# Surrogate-model predictions for real and hypothetical materials (not first-principles results)

[ML-r²SCAN] YTaCo2 in Fm-3m, (110)-oriented surface: surface energy = 1.7 J/m2
[an ML model of the study of a defect (r2SCAN+rVV10, against HSE06's band edges)] ScN in P63mc, O in an interstitial position (O_i) (remark: further charges may be stable): defect's formation energy in mid-gap, under the growth that favours it = 2.6 eV
[ML-r2SCAN with hybrid band edges] amorphous Ho0.8Zr0.2O1.37N0.15–WS2 monolayer interface (remark: a learned potential made the glass; this method failed a lab check; 4f levels left out): electron barrier = 2.8 eV
[ML-HSE06] Ca2Ti3O8 in C2/m, (40-1)-oriented surface, from the bulk band edges: ionization energy = 7.6 eV
[ML-r2SCAN+rVV10] C8H8BrN3O2S in P-1: hole mass = 8 m_e
[ML-r2SCAN with HSE06 band edges] PdCu3/3C-SiC (100) interface (remark: this method failed a lab check): electron barrier = 0.7 eV
[ML-r2SCAN+rVV10] In (101)/ZrS2 monolayer junction: unrelaxed work of separation = 0.6 J/m²
[ML-HSE06] Sr7Hf(BO3)6 in R-3, Si at the Hf position (Si_Hf) (remark: further charges may be stable): transition level above valence band (0/-1) = 4.8 eV